Machine-learning estimates, not calculations

Crystal & Case & Functional & Remark & Trap level E$_t$ − E$_v$ (+/-) [eV] \\
\hline
beta-silicon nitride & Zr$_\text{Si}$–P$_\text{Si}$ & surrogate HSE06 hybrid DFT & shallow levels aren't counted & 3.65 \\